Estimates, from a fitted model

Each compound, then its ML-estimated elastic stiffness constant C11 [GPa]
Ba$_{3}$CCl$_{9}$ is 33
AlIn2P3 is 120
cubic Ca$_{21}$Fe$_{8}$Sn$_{7}$C$_{12}$ (Fm$\bar{3}$m) is 120
rhombohedral As$_{0.2}$P$_{0.8}$ (R$\bar{3}$m) is 140
KHf2NiCl11 is 33
N0.6O0.4 is 14
La$_{0.96}$Sc$_{0.04}$C$_{0.91}$ is 120
hexagonal Ru$_{0.45}$Pt$_{0.55}$ (P6$_{3}$/mmc) is 470